Machine-learning estimates, not calculations

At the ML-predicted r2SCAN+rVV10 level, cubic RuAl(110) with a cubic YB12(110) overlayer shows a work of separation of 4.65 J m⁻².
At the ML-predicted r2SCAN+rVV10 level, B1 NaI(110) with a rutile-type IrO2(100) overlayer (remark: this method failed a lab check: work of separation) shows a work of separation of 1.15 J m⁻².
According to ML-predicted r2SCAN+rVV10, W(110) on LaInO3(100) (orthorhombic perovskite structure) (remark: this method failed a lab check: a work of adhesion's change between two substrates) has a work of separation of 2.72 J m⁻².
According to ML-predicted r2SCAN+rVV10, orthorhombic Ag2GeS3(100) with a cubic LiI(100) overlayer has a work of separation of 0.24 J m⁻².
At the ML-predicted r2SCAN+rVV10 level, cubic Cu3NbSe4(100) with a tetragonal Pb2ZrTiO6(110) [perovskite (100)] overlayer shows a work of separation of 0.94 J m⁻².
According to ML-predicted r2SCAN+rVV10, hexagonal C(0001) with a tetragonal Nb4O5(201) overlayer has a work of separation of 0.34 J m⁻².
At the ML-predicted r2SCAN+rVV10 level, tetragonal InGaAs2(112) [zincblende (110)] with an orthorhombic PdGe(101) overlayer (remark: this method failed a lab check: work of separation) shows a work of separation of 1.17 J m⁻².
According to ML-predicted r2SCAN+rVV10, Fdd2 Y3Ge5(001) on P4/mmm TiAlN2(001) [rock salt (100)] has a work of separation of 2.34 J m⁻².
According to ML-predicted r2SCAN+rVV10, a Mo(110) coating on N-terminated ε-TaN-structured TaN(11−21) (remark: this method has passed no lab check, and failed one on pairs that react) has a work of separation of 3.77 J m⁻².
According to ML-predicted r2SCAN+rVV10, orthorhombic LaOS(110) with a tetragonal Pd4Se(110) overlayer (remark: this method failed a lab check: work of separation) has a work of separation of 1.93 J m⁻².
At the ML-predicted r2SCAN+rVV10 level, cubic ScB12(110) with a monoclinic TaSb2(001) overlayer shows a work of separation of 3.55 J m⁻².
At the ML-predicted r2SCAN+rVV10 level, orthorhombic LaRh(001) with a face-centered cubic Au(111) overlayer shows a work of separation of 2.58 J m⁻².
According to ML-predicted r2SCAN+rVV10, C2/m NbSb2(10-1) on I4/mmm Na2HgO2(001) (remark: this method failed a lab check: work of separation) has a work of separation of 0.31 J m⁻².
At the ML-predicted r2SCAN+rVV10 level, tetragonal YSi2(001) with a cubic Laves phase YPt2(100) overlayer shows a work of separation of 3.5 J m⁻².
At the ML-predicted r2SCAN+rVV10 level, Pm-3m HfIr3(110) on Pnma Nd2S3(101) (remark: this method failed a lab check: work of separation) shows a work of separation of 2.33 J m⁻².
According to ML-predicted r2SCAN+rVV10, orthorhombic Au2O3(010) with a monoclinic PbTi3O7(100) overlayer has a work of separation of 1.38 J m⁻².
At the ML-predicted r2SCAN+rVV10 level, rhombohedral NaRhO2(10-14) with a stannite-type Cu2CdSnTe4(001) overlayer shows a work of separation of 0.83 J m⁻².
According to ML-predicted r2SCAN+rVV10, cubic YIr2(110) with a cubic Nb3Ge(110) overlayer has a work of separation of 6.29 J m⁻².
According to ML-predicted r2SCAN+rVV10, monoclinic Ba2Bi2O5(100) with a tetragonal Cr5B3(112) overlayer (remark: this method failed a lab check: work of separation) has a work of separation of 2.58 J m⁻².
At the ML-predicted r2SCAN+rVV10 level, orthorhombic Sr3As4(110) with a cubic HfW2(100) overlayer (remark: this method failed a lab check: work of separation) shows a work of separation of 2.94 J m⁻².
At the ML-predicted r2SCAN+rVV10 level, orthorhombic BaCO3(001) with a tetragonal Sr2TiO4(110) overlayer shows a work of separation of 0.68 J m⁻².
At the ML-predicted r2SCAN+rVV10 level, hexagonal Zr(0001) with a CrSi2-type TaGe2(0001) overlayer shows a work of separation of 4.02 J m⁻².
According to ML-predicted r2SCAN+rVV10, Pm-3n Mo3Ga(110) on Im-3m Ir3Ge7(110) has a work of separation of 4.12 J m⁻².
According to ML-predicted r2SCAN+rVV10, tetragonal SrTiN2(001) with a trigonal TiTe2(0001) overlayer (remark: this method failed a lab check: work of separation) has a work of separation of 0.65 J m⁻².
At the ML-predicted r2SCAN+rVV10 level, a Pd(001) coating on B-terminated MoB2(0001) (remark: this method has passed no lab check, and failed one on pairs that react) shows a work of separation of 4.14 J m⁻².
According to ML-predicted r2SCAN+rVV10, cubic Laves phase ZrW2(100) with an orthorhombic CaAg(001) overlayer has a work of separation of 2.53 J m⁻².
At the ML-predicted r2SCAN+rVV10 level, hexagonal MoP(10-11) with a cubic SrTl(111) overlayer shows a work of separation of 2.04 J m⁻².
At the ML-predicted r2SCAN+rVV10 level, a Ce(001) coating on La-terminated La2SiO5(010) (remark: this method failed a lab check: a work of adhesion's change between two substrates) shows a work of separation of 1.45 J m⁻².
At the ML-predicted r2SCAN+rVV10 level, a Mg(0001) coating on TiO2-terminated BaTiO3(001) (remark: this method failed a lab check: a work of adhesion's change between two substrates) shows a work of separation of 1.61 J m⁻².
At the ML-predicted r2SCAN+rVV10 level, rhombohedral Fe2O3(01-12) with a cubic YH2(111) overlayer (remark: this method failed a lab check: work of separation) shows a work of separation of 1.79 J m⁻².
At the ML-predicted r2SCAN+rVV10 level, Fm-3m Pb(100) on Fm-3m Rb2TeCl6(100) (remark: this method failed a lab check: work of separation) shows a work of separation of 0.19 J m⁻².
At the ML-predicted r2SCAN+rVV10 level, CaF2-type NiSi2(110) with an orthorhombic Y3Ge5(011) overlayer shows a work of separation of 1.61 J m⁻².